Crystal	Space group	Case	Method	Result
Ir2Al5(010) surface	#66	-	an ML model of the study of adsorption in HSE06+D4 (starting from r2SCAN's structures)	adsorption energy of CO by HSE06+D4 -1.12 eV
MgZn4Te4S	#82	-	ML-r2SCAN+rVV10	energy of formation -0.71 eV per atom
HgPt4Se7	#15	T = 300 K	ML-r2SCAN	isotopically pure lattice thermal conductivity 3.4 W/(m K)
ZnHfOs	Amm2	-	ML-r2SCAN	plasma frequency 3.11 eV